Machine-learning estimates, not calculations

Calculations on Fm-3m Co2MnGe(110) on Fd-3m ZnAl2O4(110) with estimated r2SCAN+rVV10 (remark: this method failed a lab check: work of separation) yield an ideal work of separation of 1.7 J/m².

Calculations on Fd-3m YIr2(111) on Pm-3m VIr3(111) with estimated r2SCAN+rVV10 yield an ideal work of separation of 4.2 J/m².

Calculations on Li(110) on top of Ta-ended TaB2(0001) with estimated r2SCAN+rVV10 (remark: this method has passed no lab check, and failed one on pairs that react) yield an ideal work of separation of 2.4 J/m².

Calculations on orthorhombic Mo2C(101)/trigonal Pr2O2Se(0001) with estimated r2SCAN+rVV10 (remark: this method failed a lab check: work of separation) yield an ideal work of separation of 2 J/m².

Calculations on rhombohedral NiS(11-20)/tetragonal TiSb2(110) with estimated r2SCAN+rVV10 yield an ideal work of separation of 1.8 J/m².

Calculations on K(110) on TaN(11−20) (ε-TaN structure) with estimated r2SCAN+rVV10 (remark: this method has passed no lab check, and failed one on pairs that react) yield an ideal work of separation of 1.1 J/m².

With estimated r2SCAN+rVV10, we obtain for hexagonal Nb2GaC(0001)/orthorhombic InS(101) (remark: this method failed a lab check: work of separation) an ideal work of separation of 3.3 J/m².

With estimated r2SCAN+rVV10, we obtain for hexagonal LiPd(0001)/zircon-type GdVO4(100) (remark: this method failed a lab check: work of separation) an ideal work of separation of 2 J/m².

Calculations on cubic ScAs(100)/cubic CdF2(110) with estimated r2SCAN+rVV10 (remark: this method failed a lab check: work of separation) yield an ideal work of separation of 1.4 J/m².

With estimated r2SCAN+rVV10, we obtain for bcc W(110)/hexagonal NbAu2(10-10) an ideal work of separation of 5.3 J/m².

With estimated r2SCAN+rVV10, we obtain for P63/mmc MnBi(10-10) on P63/mmc NiAs(10-10) an ideal work of separation of 1.2 J/m².

Calculations on P4/mmm CoPt(100) on C2/c GdNbO4(010) with estimated r2SCAN+rVV10 (remark: this method failed a lab check: work of separation) yield an ideal work of separation of 1.4 J/m².

With estimated r2SCAN+rVV10, we obtain for tetragonal Mo5Si3(100)/fcc Pb(100) an ideal work of separation of 2.3 J/m².

With estimated r2SCAN+rVV10, we obtain for Fm-3m CoSi2(111) on Fm-3m ZrO2(111) (remark: this method failed a lab check: work of separation) an ideal work of separation of 1.8 J/m².

Calculations on CrB-type TaB(010)/α-Pt2Si(112) with estimated r2SCAN+rVV10 yield an ideal work of separation of 4.4 J/m².

Calculations on hexagonal Hf(10-11)/cubic MgAu(100) with estimated r2SCAN+rVV10 yield an ideal work of separation of 3.4 J/m².